Estimated by a model fitted to DFT

monoclinic hafnium(IV) oxide (space group P21/c), complex formed by the iron interstitial and the copper interstitial (Fe(i)–Cu(i)) | estimated HSE06 (remark: shallow levels aren't counted) | transition level above valence band (-1/-2): 5.57 eV
diamond cubic elemental silicon (space group Fd-3m), complex formed by the nitrogen interstitial and the lithium interstitial (N(i)–Li(i)) | surrogate HSE06 | binding energy (positive if they attract) (Fermi level at mid-gap): 1.08 eV
magnesium monoxide (MgO) (space group Fm-3m), complex formed by the manganese interstitial and zirconium on the magnesium site (Mn(i)–Zr(Mg)) | ML-HSE06 | binding energy (positive if they attract) (Zr_Mg(0) + Mn_i(-1) → Zr_Mg–Mn_i(-1)): 0.94 eV
monoclinic ZrO2 (space group P21/c), Hf on Zr's site next to interstitial vanadium (V, which isn't a vacancy) | ML-HSE06 | binding energy (positive if they attract) (between neutral defects): 0.05 eV
w-aluminium nitride, complex formed by the carbon interstitial and oxygen on the nitrogen site (C(i)–O(N)) | surrogate HSE06 | binding energy (positive if they attract) (Fermi level at mid-gap): 0.7 eV
beta-Ga2O3 (space group C2/m), Na on Ga's site next to S on O's site | surrogate HSE06 (remark: shallow levels aren't counted) | transition level above valence band (+2/0): 2.11 eV
2H-MoS2 (space group P63/mmc), Sn on Mo's site next to a vacancy of S | ML-estimated HSE06 | binding energy (positive if they attract) (Fermi level at the valence band's top): 0.76 eV
zinc telluride (ZnTe) (space group F-43m), complex formed by oxygen on the tellurium site and lanthanum on the zinc site (O(Te)–La(Zn)) | surrogate HSE06 (remark: shallow levels aren't counted) | transition level above valence band (+1/-1): 2.17 eV